## cubic Ti3InN (110)/rhombohedral NaInS2 (10-14) interface
ML-r2SCAN+rVV10 results
remark: this method failed a lab check
interfacial work of separation: 2.67 J m⁻²

## P-4m2 Ga2AsP(100) [zincblende (110)] on R-3 NiTiO3(0001)
ML-r2SCAN+rVV10 results
remark: this method failed a lab check
interfacial work of separation: 0.87 J m⁻²